These notes report only estimates from a machine-learned model of what the named methods would give, not calculations or measurements. Some random noise has been added.

The entry for a single Hf interstitial bound to a dopant-vacancy complex of composition In2V in elemental silicon-I records the ML-HSE06 hybrid DFT trapping energy (energy released when the neutral cluster binds one more neutral interstitial) as 2.1 eV.
Evaluating the complex binding energy (neutral pair from neutral constituents, positive if bound) for the Cd(Ge)–Zr(i) center in zincblende Si0.5Ge0.5 (ordered alloy phase) with ML-HSE06 hybrid DFT gives 2.0 eV.
Within ML-HSE06 hybrid DFT, the cluster binding energy (isolated neutral vacancy and dopants minus the neutral cluster) for a dopant-vacancy complex of composition In3GaV in Si comes to 6.46 eV.
For a vacancy of Ge next to interstitial Ta in diamond-cubic Ge (Fd-3m), the binding energy (positive if they attract) (between neutral defects) at the ML-HSE06 hybrid DFT level of theory is about 2.88 eV.
What does ML-HSE06 hybrid DFT give for the binding energy for neutral defects (positive if bound) of a pair made of a Be-on-Si substitution and a H-on-Ge substitution in zinc-blende SiGe (modeled as an ordered alloy)? about 1.06 eV.
If ML-HSE06 hybrid DFT is used for the complex formed when an interstitial Mn atom joins the MgV cluster in elemental silicon-I, the resulting attachment energy (one extra neutral interstitial joining a neutral cluster, positive if bound) is 1.83 eV.
For reference, the ML-HSE06 hybrid DFT total association energy (energy released when the vacancy and all dopants come together, all species neutral) for the vacancy-centred ZnN2V cluster in Si is 6.3 eV.
Our ML-HSE06 hybrid DFT estimate of the incremental binding energy (separate cluster and interstitial minus the combined complex, all neutral) for the vacancy-dopant cluster BiV in diamond cubic Si (No. 227) after capturing an interstitial Cl atom is about 2.9 eV.
Note on Cd on the Si site paired with Re on the Si site (Cd(Si)–Re(Si)) in zinc blende SiGe (F-43m, no. 216, alloy with ordered site occupancy): association energy (neutral pair from neutral constituents, isolated defects minus complex) with ML-HSE06 hybrid DFT is 0.97 eV.
In this work, the association energy for neutral defects (energy cost of separating the pair) for C on Ge's site next to W on Ge's site in zinc-blende SiGe (F-43m, an ordered alloy) at the ML-HSE06 hybrid DFT level is about 0.6 eV.
Within ML-HSE06 hybrid DFT, the Eb (energy cost of separating the pair) for neutral defects for the C–Fe complex (C_i–Fe_Ge) in zinc-blende SiGe (alloy with ordered site occupancy) comes to 2.2 eV.
